Surrogate-model predictions

Iron interstitial migration in zinc-blende gallium(III) arsenide (3+ charge state) was studied in estimated DFT (r2SCAN), where its migration barrier equals 0.82 eV.
Within surrogate hybrid DFT (HSE06), the complex formed by calcium replacing hafnium and lanthanum replacing hafnium (Ca_{Hf}–La_{Hf}) in ordered Hf0.5Zr0.5O2 (Pc) (alloy with ordered site occupancy) is found to have a binding energy (positive means attraction) for Ca_{Hf}[0] + La_{Hf}[0] -> (Ca_{Hf}-La_{Hf})[0] of 0.62 eV.